# Predictions of a model fitted to DFT for possibly hypothetical materials (not simulated directly)

CuIn2AsS2 in R-3m, no. 166 was studied in ML-HSE06, where its estimated energy gap equals 0.56 eV.